Estimates for ideal, clean interfaces

| Crystal | Theory | Remark | Result |
|---|---|---|---|
| hexagonal Pd2Ge(10-10) grown on bcc Ta(110) | ML-r2SCAN+rVV10 | - | separation work 4.27 J/m2 |
| orthorhombic ScGe(010) grown on tetragonal WSi2(110) | ML-r2SCAN+rVV10 | - | separation work 2.86 J/m2 |
| hexagonal Hf2S(0001) grown on cubic SrCl2(111) | ML-r2SCAN+rVV10 | this method failed a lab check: work of separation | separation work 0.71 J/m2 |
| C15 ZrW2(100) grown on marcasite-type CuSe2(010) | ML-r2SCAN+rVV10 | - | separation work 4.24 J/m2 |
| Fd-3m Fe3O4(100) on R-3m LaCuO2(01-12) | ML-r2SCAN+rVV10 | this method failed a lab check: work of separation | separation work 1.44 J/m2 |
| orthorhombic ZrPtGe(100) grown on hexagonal LaCu2(10-11) | ML-r2SCAN+rVV10 | - | separation work 2.52 J/m2 |
| cubic PbSe(110) grown on monoclinic BaBiO3(10-1) | ML-r2SCAN+rVV10 | - | separation work 0.76 J/m2 |
| orthorhombic PdSi(011) grown on B2 VTc(111) | ML-r2SCAN+rVV10 | - | separation work 4.42 J/m2 |
| Sr(001) on S-ended Ti2SC(0001) (211 MAX structure) | ML-r2SCAN+rVV10 | this method has passed no lab check, and failed one on pairs that react | ideal work of separation (W_sep) 2.29 J/m2 |
| P6/mmm TiB2(10-11) on Pm-3m VTc(110) | ML-r2SCAN+rVV10 | - | separation work 5.2 J/m2 |
| Heusler Co2MnSn(111) grown on rhombohedral Ca2PI(0001) | ML-r2SCAN+rVV10 | this method failed a lab check: work of separation | separation work 0.81 J/m2 |
| cubic Ir(100) grown on β′-TaRu(110) | ML-r2SCAN+rVV10 | - | separation work 7.07 J/m2 |
| P-3m1 Sm2O2Se(01-11) on P63mc AlN(10-10) | ML-r2SCAN+rVV10 | - | separation work 1.47 J/m2 |
| fcc Pd(100) grown on cubic LaRu2(100) | ML-r2SCAN+rVV10 | - | separation work 3.99 J/m2 |
| hexagonal Zr5Al3C(0001) grown on hexagonal WN(10-10) | ML-r2SCAN+rVV10 | - | separation work 2.78 J/m2 |
| rhombohedral RbLaO2(0001) grown on β-Ag2MoO4(111) | ML-r2SCAN+rVV10 | - | separation work 0.52 J/m2 |
| D03 Fe3Si(111) grown on tetragonal K2PdCl4(100) | ML-r2SCAN+rVV10 | this method failed a lab check: work of separation | separation work 1.02 J/m2 |
| monoclinic ZnSiO3(100) grown on M-LiTa3O8(010) | ML-r2SCAN+rVV10 | - | separation work 1.43 J/m2 |
| CsCl-type NdHg(111) grown on fcc Cu(111) | ML-r2SCAN+rVV10 | - | separation work 2.17 J/m2 |
| cubic CoGa(110) grown on tetragonal Y2BiO2(001) | ML-r2SCAN+rVV10 | - | separation work 2.76 J/m2 |
| Nb(110) bonded to Ga2O3(0001) (corundum structure) | ML-r2SCAN+rVV10 | this method failed a lab check: a work of adhesion's change between two substrates | ideal work of separation (W_sep) 1.94 J/m2 |
| Pd(001) bonded to V2C(110) (ζ-Fe2N type) | ML-r2SCAN+rVV10 | this method has passed no lab check, and failed one on pairs that react | ideal work of separation (W_sep) 4.56 J/m2 |
| cubic Cu3Au(100) grown on bcc Li(110) | ML-r2SCAN+rVV10 | - | separation work 2.27 J/m2 |
| cubic SrZrO3(100) grown on cubic CoCr2O4(100) | ML-r2SCAN+rVV10 | - | separation work 2.18 J/m2 |
| tetragonal NbTe4(100) grown on cubic Ir(111) | ML-r2SCAN+rVV10 | - | separation work 1.68 J/m2 |
| Cmcm YGe3(001) on Cmcm ZrTe5(010) | ML-r2SCAN+rVV10 | - | separation work 0.58 J/m2 |
| cubic CdS(110) grown on cubic Ba2MgWO6(111) | ML-r2SCAN+rVV10 | - | separation work 0.85 J/m2 |
| C49 ZrSi2(001) grown on hexagonal V2AlC(0001) | ML-r2SCAN+rVV10 | - | separation work 4.28 J/m2 |
| Ni(001) on TiO2(110) (brookite structure) | ML-r2SCAN+rVV10 | this method failed a lab check: a work of adhesion's change between two substrates | ideal work of separation (W_sep) 1.58 J/m2 |
| TaN(11-20) (P-62m) grown on NaTl-type LiGa(100) | ML-r2SCAN+rVV10 | - | separation work 1.85 J/m2 |
| P63/mmc Zr2N2S(0001) on Pbam Pb3O4(110) | ML-r2SCAN+rVV10 | - | separation work 0.77 J/m2 |
| R-3c IrF3(10-14) on P-31m CdAs2O6(10-10) | ML-r2SCAN+rVV10 | - | separation work 2.07 J/m2 |